bilayer W3Te4 | ML-r2SCAN+rVV10 (remark: this method failed a lab check) | reversible work of separation per unit interface area 0.356 J m-2
bilayer Nb3WSe8 | ML-r2SCAN+rVV10 (remark: this method failed a lab check) | reversible work of separation per unit interface area 0.371 J m-2
bilayer CoSe2Br | ML-r2SCAN+rVV10 (remark: this method failed a lab check) | reversible work of separation per unit interface area 0.350 J m-2
bilayer SnTe | ML-r2SCAN+rVV10 (remark: this method failed a lab check) | reversible work of separation per unit interface area 0.387 J m-2
stack of two Ga2AsTe2 monolayers | ML-r2SCAN+rVV10 (remark: this method failed a lab check) | reversible work of separation per unit interface area 0.272 J m-2
stack of two Nb2CuTe4 monolayers | ML-r2SCAN+rVV10 (remark: this method failed a lab check) | reversible work of separation per unit interface area 0.414 J m-2
stack of two NbSeS monolayers | ML-r2SCAN+rVV10 (remark: this method failed a lab check) | reversible work of separation per unit interface area 0.370 J m-2
stack of two LiTa2S4 monolayers | ML-r2SCAN+rVV10 (remark: this method failed a lab check) | reversible work of separation per unit interface area 0.395 J m-2
stack of two TiVS4 monolayers | ML-r2SCAN+rVV10 (remark: this method failed a lab check) | reversible work of separation per unit interface area 0.345 J m-2
bilayer Mg3Ge2O5(OH)4 (group 185) | ML-r2SCAN+rVV10 (remark: this method failed a lab check) | reversible work of separation per unit interface area 0.348 J m-2
stack of two NaCrI4O12 monolayers | ML-r2SCAN+rVV10 (remark: this method failed a lab check) | reversible work of separation per unit interface area 0.754 J m-2
stack of two Nb2CuSe4 monolayers | ML-r2SCAN+rVV10 (remark: this method failed a lab check) | reversible work of separation per unit interface area 0.402 J m-2
stack of two Bi3Te4 monolayers | ML-r2SCAN+rVV10 (remark: this method failed a lab check) | reversible work of separation per unit interface area 0.332 J m-2
stack of two RhTe monolayers | ML-r2SCAN+rVV10 (remark: this method failed a lab check) | reversible work of separation per unit interface area 0.690 J m-2
bilayer CrSe3 | ML-r2SCAN+rVV10 (remark: this method failed a lab check) | reversible work of separation per unit interface area 0.367 J m-2
stack of two Ba2CuO2Br2 monolayers | ML-r2SCAN+rVV10 (remark: this method failed a lab check) | reversible work of separation per unit interface area 0.301 J m-2